Surrogate-model predictions

crystal  method  remark  result
film of tetragonal PrOI(001) on cubic BP(110)  estimated r²SCAN+rVV10  -  work of interfacial separation 0.21 J/m^2
W(110)/Ta2C(01−12)  estimated r²SCAN+rVV10  this method has passed no lab check, and failed one on pairs that react  work of separation (WoS) 4.33 J/m^2
Re(0001)/OsB2(210)  estimated r²SCAN+rVV10  this method has passed no lab check, and failed one on pairs that react  work of separation (WoS) 4.27 J/m^2
film of rhombohedral LiPb(11-20) on cubic BAs(110)  estimated r²SCAN+rVV10  this method failed a lab check: work of separation  work of interfacial separation 1.09 J/m^2
film of cubic VH2(111) on cubic TbHg(100)  estimated r²SCAN+rVV10  -  work of interfacial separation 2.5 J/m^2
film of hexagonal TiSe(10-10) on tetragonal Ti5Se4(110)  estimated r²SCAN+rVV10  -  work of interfacial separation 1.03 J/m^2
film of orthorhombic Co2Si(100) on orthorhombic GeSe(001)  estimated r²SCAN+rVV10  this method failed a lab check: work of separation  work of interfacial separation 2.51 J/m^2
film of hexagonal NbSe2(0001) on CaFe2O4-type SrY2O4(100)  estimated r²SCAN+rVV10  this method failed a lab check: work of separation  work of interfacial separation 0.58 J/m^2
Pnma IrGe(001) on Pnma HfSi(001)  estimated r²SCAN+rVV10  -  work of interfacial separation 2.85 J/m^2
Cu(111)/ScPO4(100)  estimated r²SCAN+rVV10  this method failed a lab check: a work of adhesion's change between two substrates  work of separation (WoS) 0.66 J/m^2
film of hexagonal Hf(0001) on tetragonal Ga2AsP(112) [zincblende (110)]  estimated r²SCAN+rVV10  this method failed a lab check: work of separation  work of interfacial separation 2.86 J/m^2
Fd-3m LaNi2(111) on Fd-3m ZrW2(111)  estimated r²SCAN+rVV10  -  work of interfacial separation 4.23 J/m^2